Rough figures, taken from calculations and perturbed at random

crystal; space group; case; method; remark; result
bulk 2H-WSe2; -; interstitial H atom adjacent to an extra H atom between lattice sites; approximate HSE06; -; association energy for H_i(+1) + H_i(+1) → H_i–H_i(+2) -0.72 eV
w-AlN; -; single N vacancy with one Li atom in place of a host Al atom as its nearest neighbour; approximate HSE06; -; binding energy (positive if they attract) (Fermi level at the conduction band's bottom) 0.09 eV
MgO; Fm-3m; F on the O site next to Li in place of one Mg atom; approximate HSE06; -; fixed-charge binding energy for F_O(+1) + Li_Mg(-1) → F_O–Li_Mg(0) 0.52 eV
diamond cubic Si; Fd-3m; Au_Si-H_i pair; approximate HSE06; -; fixed-charge binding energy (q = 0) 1.57 eV
crystalline InGaZnO4, with Ga and Zn ordered in rows; -; one Sn atom in place of a host In atom immediately neighbouring Ga occupying one Zn site; approximate HSE06; -; charge-conserving binding energy for Ga_Zn(+1) + Sn_In(+1) → Ga_Zn–Sn_In(+2) -0.25 eV
α-Al2O3; -; Zn_Al substitutional defect next to one Ca atom in place of a host Al atom; approximate HSE06; the host may rearrange around Ca_Al–Zn_Al(+1); binding energy (positive if they attract) (Ca_Al(+1) + Zn_Al(0) → Ca_Al–Zn_Al(+1)) 1.36 eV
monoclinic HfO2; -; F-on-O substitution with Mg occupying one Hf site as its nearest neighbour; approximate HSE06; -; Fermi-level-dependent binding energy at the conduction band's bottom 1.17 eV
wurtzite GaN; P63mc; Li occupying one Ga site directly beside As occupying one N site; approximate HSE06; "As_N–Li_Ga(+4) can rearrange into a lower defect; As_N–Li_Ga(+4) may not be converged; As_N–Li_Ga can rearrange into a lower defect; a lower state of As_N–Li_Ga(+4) may be missing"; binding energy of the +4 complex 3.76 eV